1. YZr₅N₄ (space group C2/m), neutral N-site vacancy (VN), N-rich chemical potentials: ML-r2SCAN meta-GGA formation enthalpy 4.07 eV
2. MgGa2Te2S2 (space group C2/m): ML-r2SCAN meta-GGA lattice contribution to the thermal conductivity at room temperature (directional average, single isotope per element, r2SCAN + BTE) 3.9 W m-1 K-1
3. CaNiCuSi (space group R3m): ML-DFT (PBEsol) modulus of elasticity in shear 40.9 GPa
4. monolayer tin monosulfide/antimony(011̄2) interface: ML-r2SCAN+rVV10 with HSE06 band edges (remark: this method failed a lab check) electron injection barrier 1.06 eV
5. Ti₄GeN₂ (space group Cmcm): ML-r2SCAN meta-GGA bulk resistivity at room temperature 46 μΩ-cm
6. monolayer titanium trisulfide/iridium ditelluride interface: ML-r2SCAN+rVV10 with HSE06 band edges (remark: this method failed a lab check) electron injection barrier 0.50 eV
7. LiZn5NOF12 (space group P-1): ML-r2SCAN+rVV10 predicted band gap 1.99 eV
8. magnesium germanide (space group Fm3̄m), Ge-site vacancy (VGe): ML-DD-RSH-CAM (remark: further charges may be stable) (0/+) level relative to the valence band maximum 0.47 eV
9. NiP on GaN(000-1): ML-r2SCAN with HSE06 band edges (remark: this method failed a lab check) electron injection barrier 0.32 eV
10. melt-quenched amorphous gallium-germanium-selenium (6 at.% Ga, 17 at.% Ge and 77 at.% Se): ML-r2SCAN+rVV10 (remark: a learned potential made the glass) modulus of elasticity 14.8 GPa
11. C6H11NO3S (space group C2): ML-HSE06 hybrid DFT predicted band gap 5.74 eV
12. Sc₅MgB₄O₄ (space group R3̄m): ML-DFT (PBEsol) bulk resistivity at room temperature 27.4 μΩ-cm